Values estimated by a neural network for possibly hypothetical materials (not first-principles results):

| compound | space group | case | functional | result |
|---|---|---|---|---|
| tetragonal BaSc₂Al₃ intermetallic | P4/mmm, #123 | - | ML-DFT (r2SCAN) | ΔH_f -0.33 eV/atom |
| Zn4Te3S | P-43m | temperature: 300 | ML-r²SCAN+rVV10 | r2SCAN-BTE orientationally averaged lattice thermal conductivity at room temperature in the isotopically pure limit 11.9 W/m·K |
| Ru19FeSi40 | C222 | - | ML-DFT (r2SCAN) | predicted bandgap 0.03 eV |
| orthorhombic CSbSc₄Si | Cmcm, #63 | (010) face | ML-DFT (r2SCAN) | E_vac − E_F 3.38 eV |